ML-hybrid DFT (HSE06) gives the point defect Fe_Mg in Cu2MgSiTe4 (I-42m) (remark: further charges may be stable) a trap level E_t − E_v (1-/0) of 1.37 eV.
ML-r²SCAN with HSE06 band edges predicts that the point defect Fe_Al in Al2As3In (Cc) (remark: further charges may be stable) has a trap level E_t − E_v (1-/0) of 1.02 eV.
ML-hybrid DFT (HSE06) gives the point defect Mg_Al in AlGaInSb3 (Imm2) (remark: further charges may be stable) a trap level E_t − E_v (1-/0) of 0.02 eV.
ML-DD-RSH-CAM gives S vacancy in Sr2CaPbS4 (P2/m) (remark: further charges may be stable) a trap level E_t − E_v (1-/0) of 3.21 eV.
ML-DD-RSH-CAM predicts that the point defect V_Se in Al2SeSn (I-42d) (remark: further charges may be stable) has a trap level E_t − E_v (1-/0) of 1.13 eV.
ML-r²SCAN with HSE06 band edges gives interstitial H in Li4ZrO4 (P42/n) (remark: further charges may be stable) a trap level E_t − E_v (1-/0) of 4.14 eV.
ML-r²SCAN with HSE06 band edges gives the point defect Ni_Mg in Li2MgSi (P-43m) (remark: further charges may be stable) a trap level E_t − E_v (1-/0) of 0.08 eV.
ML-hybrid DFT (HSE06) gives Rh on Ga's site in Ga2TeS2 (I41md) (remark: further charges may be stable) a trap level E_t − E_v (1-/0) of 1.34 eV.
ML-r²SCAN+rVV10 with HSE06 band edges predicts that the point defect Mg_Al in chalcopyrite AlLiTe2 (remark: further charges may be stable) has a trap level E_t − E_v (1-/0) of 0.46 eV.
ML-r²SCAN+rVV10 with HSE06 band edges gives the point defect Li_Mg in AgAlMg2Te4 (I-42m) (remark: further charges may be stable) a trap level E_t − E_v (1-/0) of 0.36 eV.
ML-r²SCAN with HSE06 band edges predicts that the point defect V_O in HfO6SnZr (P-31c) (remark: further charges may be stable) has a trap level E_t − E_v (1-/0) of 4.49 eV.
ML-hybrid DFT (HSE06) gives the point defect Nb_Si in orthorhombic BaO5Si2 (remark: further charges may be stable) a trap level E_t − E_v (1-/0) of 5.67 eV.
ML-hybrid DFT (HSE06) gives the point defect C_P in AsGeNa3P2Sn2 (R-3) (remark: further charges may be stable) a trap level E_t − E_v (1-/0) of 0.15 eV.
ML-r²SCAN with HSE06 band edges predicts that the point defect H_O in Cs3IO5 (Cmcm) (remark: further charges may be stable) has a trap level E_t − E_v (1-/0) of 2.73 eV.
ML-DD-RSH-CAM gives the point defect K_Ba in Ba5N6Si2 (P212121) (remark: further charges may be stable) a trap level E_t − E_v (1-/0) of 0.82 eV.
ML-r²SCAN+rVV10 with HSE06 band edges predicts that the point defect Li_Mg in In2Mg2Se5 (P-3m1) (remark: further charges may be stable) has a trap level E_t − E_v (1-/0) of 0.41 eV.
ML-DD-RSH-CAM gives the point defect V_O in Ca3CdO8Zn4 (C2) (remark: further charges may be stable) a trap level E_t − E_v (1-/0) of 4.65 eV.
ML-hybrid DFT (HSE06) predicts that Cr on Ga's site in Cu2InGaTe2Se2 (C2) (remark: further charges may be stable) has a trap level E_t − E_v (1-/0) of 0.49 eV.
ML-hybrid DFT (HSE06) predicts that the point defect P_O in Ca2O4Si (I4/mmm) (remark: further charges may be stable) has a trap level E_t − E_v (1-/0) of 2.99 eV.
ML-r²SCAN+rVV10 with HSE06 band edges predicts that the point defect H_i in Se (P3121) (remark: further charges may be stable) has a trap level E_t − E_v (1-/0) of 0.85 eV.
ML-hybrid DFT (HSE06) predicts that the point defect N_O in Bi2O21S6 (P-1) (remark: further charges may be stable) has a trap level E_t − E_v (1-/0) of 1.87 eV.
ML-r²SCAN with HSE06 band edges predicts that the point defect Nb_Si in S2Si (P21/c) (remark: further charges may be stable) has a trap level E_t − E_v (1-/0) of 3.00 eV.
ML-hybrid DFT (HSE06) gives Po on P's site in ZnSiP2 (I-42d) (remark: further charges may be stable) a trap level E_t − E_v (1-/0) of 1.80 eV.
ML-DD-RSH-CAM gives the point defect V_O in AlBa2NbO6 (P63/mmc) (remark: further charges may be stable) a trap level E_t − E_v (1-/0) of 4.83 eV.